Estimated by a model fitted to DFT

the rhombohedral B₁₃C₂(0001)/trigonal Er₂O₂Se(0001) interface was studied in estimated r²SCAN+rVV10 (remark: this method failed a lab check: work of separation), where its interfacial work of separation equals 2.21 J/m2.
Within estimated r²SCAN+rVV10, I4/mmm VNi3(001) on Pm-3m TiIr3(100) is found to have an interfacial work of separation of 5.93 J/m2.
the cubic Mo₃Ge(110)/monoclinic TaAs₂(201̄) interface was studied in estimated r²SCAN+rVV10, where its interfacial work of separation equals 3.41 J/m2.
Within estimated r²SCAN+rVV10, the hexagonal NaO(101̄0)/MoSi2-type OsAl₂(101) interface is found to have an interfacial work of separation of 2.25 J/m2.
Within estimated r²SCAN+rVV10, P2/c GdTaO4(001) on R-3m NaHF2(11-20) is found to have an interfacial work of separation of 0.9 J/m2.
Within estimated r²SCAN+rVV10, Pbam Ru5Si3(010) on R-3m RbHoS2(0001) (remark: this method failed a lab check: work of separation) is found to have an interfacial work of separation of 0.42 J/m2.
Within estimated r²SCAN+rVV10, the orthorhombic NbB(010)/orthorhombic Ni₃B(001) interface is found to have an interfacial work of separation of 5.37 J/m2.
the cubic SrTl(111)/cubic BaMoO₃(111) interface was studied in estimated r²SCAN+rVV10, where its interfacial work of separation equals 2.15 J/m2.
Within estimated r²SCAN+rVV10, P4/nmm ZrSiSe(001) on Fm-3m Pt(100) is found to have an interfacial work of separation of 1.6 J/m2.
the body-centered cubic Ta(110)/hexagonal V₂AlC(101̄0) interface was studied in estimated r²SCAN+rVV10, where its interfacial work of separation equals 3.63 J/m2.
Within estimated r²SCAN+rVV10, the cubic SnTe(100)/cubic Cs₂SnCl₆(100) interface is found to have an interfacial work of separation of 0.17 J/m2.
Within estimated r²SCAN+rVV10, the tetragonal CuAlS₂(101)/orthorhombic RuP₂(010) interface is found to have an interfacial work of separation of 0.99 J/m2.
the cubic LaRh₂(111)/wolframite-type InNbO₄(010) interface was studied in estimated r²SCAN+rVV10 (remark: this method failed a lab check: work of separation), where its interfacial work of separation equals 2.14 J/m2.
Within estimated r²SCAN+rVV10, the orthorhombic GeS(100)/trigonal SrMg₂Sb₂(101̄1) interface is found to have an interfacial work of separation of 0.52 J/m2.
P63/mmc Hf(0001) on I4/mcm Mo2B(101) was studied in estimated r²SCAN+rVV10, where its interfacial work of separation equals 5.03 J/m2.
Within estimated r²SCAN+rVV10, the CsCl-type VTc(110)/hexagonal Co(101̄0) interface is found to have an interfacial work of separation of 5.06 J/m2.